Estimated by a model fitted to DFT

1. tetragonal BaSe$_{3}$(100) covered by tetragonal Pa(110): surrogate r2SCAN+rVV10 (remark: this method failed a lab check: work of separation) work of separation 3.82 J/m²
2. interface between Pt(111) and NbC(001) (rock salt structure): surrogate r2SCAN+rVV10 (remark: this method has passed no lab check, and failed one on pairs that react) work of separation 3.24 J/m²
3. cubic ZrIr$_{3}$(100) covered by rhombohedral Zr$_{3}$O(0001): surrogate r2SCAN+rVV10 work of separation 6.44 J/m²
4. interface between Cu(111) and YVO$_{4}$(110) (zircon structure): surrogate r2SCAN+rVV10 (remark: this method failed a lab check: a work of adhesion's change between two substrates) work of separation 0.71 J/m²
5. tetragonal AuBr(001) covered by hexagonal Zr(10$\bar{1}$1): surrogate r2SCAN+rVV10 (remark: this method failed a lab check: work of separation) work of separation 3.53 J/m²
6. interface between Na(110) and ZrN(110) (rock salt structure): surrogate r2SCAN+rVV10 (remark: this method has passed no lab check, and failed one on pairs that react) work of separation 1.24 J/m²
7. Pm-3m TaIr3(100) on I4/mmm Gd2BiO2(001): surrogate r2SCAN+rVV10 work of separation 4.06 J/m²
8. Pm-3m CoAl(110) on P4/mmm NbIr(100): surrogate r2SCAN+rVV10 work of separation 5.04 J/m²
9. HfO$_{2}$(010) [Pbca] covered by W(100) [Pm$\bar{3}$n]: surrogate r2SCAN+rVV10 (remark: this method failed a lab check: work of separation) work of separation 2.91 J/m²
10. SiO$_{2}$(101) [P4$_{1}$2$_{1}$2] covered by hexagonal Nd(0001): surrogate r2SCAN+rVV10 (remark: this method failed a lab check: work of separation) work of separation 2.77 J/m²
11. cubic PbS(100) covered by cubic YPt$_{3}$(100): surrogate r2SCAN+rVV10 (remark: this method failed a lab check: work of separation) work of separation 2.1 J/m²
12. hexagonal Co(10$\bar{1}$1) covered by cubic Pb(111): surrogate r2SCAN+rVV10 work of separation 2.45 J/m²
13. orthorhombic Pd$_{3}$Te$_{2}$(010) covered by cubic NbIr$_{3}$(100): surrogate r2SCAN+rVV10 work of separation 3.65 J/m²
14. interface between Ni(111) and N-ended Ti$_{3}$AlN(111) (antiperovskite structure): surrogate r2SCAN+rVV10 (remark: this method has passed no lab check, and failed one on pairs that react) work of separation 3.83 J/m²
15. tetragonal ThCl$_{4}$(101) covered by cubic Ta(100): surrogate r2SCAN+rVV10 (remark: this method failed a lab check: work of separation) work of separation 1.01 J/m²
16. orthorhombic PdGe(011) covered by hexagonal YbSi$_{2}$(11$\bar{2}$0): surrogate r2SCAN+rVV10 work of separation 1.72 J/m²